Machine-learning estimates, not calculations

cubic TaN(100)/bcc Cr(111) by estimated r2SCAN+rVV10 → work of separation (WoS) 2.67 J/m²
rhombohedral Bi(01-12)/cubic ZrRh₃(110) by estimated r2SCAN+rVV10 → work of separation (WoS) 2.95 J/m²
Fd-3m LuIr2(100) on I4/mcm Cr5B3(001) by estimated r2SCAN+rVV10 → work of separation (WoS) 5.1 J/m²
tetragonal NbAs(001)/tetragonal Cr₅B₃(001) by estimated r2SCAN+rVV10 → work of separation (WoS) 5.34 J/m²
α-W(100)/orthorhombic CuSbS₂(001) by estimated r2SCAN+rVV10 (remark: this method failed a lab check: work of separation) → work of separation (WoS) 3.12 J/m²
Ca(001)/MnP-structured IrSi(011) by estimated r2SCAN+rVV10 (remark: this method has passed no lab check, and failed one on pairs that react) → interfacial cleavage energy 2.56 J/m²
P4/mbm Ta3B2(100) on Pnnm RuSb2(110) by estimated r2SCAN+rVV10 (remark: this method failed a lab check: work of separation) → work of separation (WoS) 3.29 J/m²
tetragonal Zr₂Si(101)/orthorhombic NiSi(001) by estimated r2SCAN+rVV10 → work of separation (WoS) 3.82 J/m²
cubic Laves phase PrPt₂(111)/fcc Pt(110) by estimated r2SCAN+rVV10 → work of separation (WoS) 4.68 J/m²
P4/nmm ZrS(001) on P4/nmm WO3(001) by estimated r2SCAN+rVV10 (remark: this method failed a lab check: work of separation) → work of separation (WoS) 1.31 J/m²
P63/mmc LiO(0001) on P-3m1 SrZn2As2(10-11) by estimated r2SCAN+rVV10 → work of separation (WoS) 0.9 J/m²
P4/mmm CuAu(001) on I4/mcm Zr2Ni(110) by estimated r2SCAN+rVV10 → work of separation (WoS) 3.86 J/m²
cubic TiRu(100)/trigonal Ti₂O(01-11) by estimated r2SCAN+rVV10 → work of separation (WoS) 4.32 J/m²
hexagonal Be(0001)/hexagonal LaZn₅(10-10) by estimated r2SCAN+rVV10 → work of separation (WoS) 2.47 J/m²
ε-Cu₁₅Si₄(110)/bcc Nb(110) by estimated r2SCAN+rVV10 → work of separation (WoS) 3.66 J/m²
I-4 Zr3Te(110) on Cmcm ScGe(010) by estimated r2SCAN+rVV10 → work of separation (WoS) 2.92 J/m²
body-centered tetragonal In(110)/orthorhombic NbB(111) by estimated r2SCAN+rVV10 → work of separation (WoS) 2.45 J/m²
cubic KCl(110)/rhombohedral RbSmO₂(10-14) by estimated r2SCAN+rVV10 → work of separation (WoS) 0.38 J/m²
cubic RuSi(100)/trigonal Rb₂PtC₂(10-10) by estimated r2SCAN+rVV10 → work of separation (WoS) 0.57 J/m²
Cmcm Nb2B3(010) on Pnma Co2Si(100) by estimated r2SCAN+rVV10 → work of separation (WoS) 5.73 J/m²
cubic Xe(110)/orthorhombic Zn₂SnO₄(100) [spinel (110)] by estimated r2SCAN+rVV10 → work of separation (WoS) 0.28 J/m²
Fd-3m LaNi2(100) on Fm-3m Yb(100) by estimated r2SCAN+rVV10 → work of separation (WoS) 2.18 J/m²
Au(001) on MoN(0001) (δ-MoN structure) by estimated r2SCAN+rVV10 (remark: this method has passed no lab check, and failed one on pairs that react) → interfacial cleavage energy 1.92 J/m²
hexagonal AlB₂(10-11)/cubic GaSb(111)A by estimated r2SCAN+rVV10 (remark: this method failed a lab check: work of separation) → work of separation (WoS) 1.07 J/m²